These calculated values have been blurred a little, so none is exact

crystal	space group	system	functional	result
Ge	-	Li(i) carrying total charge +1, diamond-cubic	approximate r2SCAN	migration enthalpy (in all three dimensions) 0.89 eV
wurtzite AlN	P63mc	Zr at a site normally held by Al directly beside substitutional Zr on the Al site	approximate HSE06	ε(+1/0) − E_V 4.5 eV
HfSiO4	I41/amd	1NN complex of the O monovacancy with La at a site normally held by Hf	approximate HSE06	binding energy evaluated at the valence band's top 0.66 eV
bixbyite In2O3	-	Mo on In's site next to interstitial O	approximate HSE06	+3/+1 ionization level above the VBM 0.89 eV